Estimates from a network trained on simulations for real and hypothetical materials (not simulated directly).

ML-HSE run on orthorhombic Cs3KF4 [Cmmm] finished: predicted band gap E_g = 7.20 eV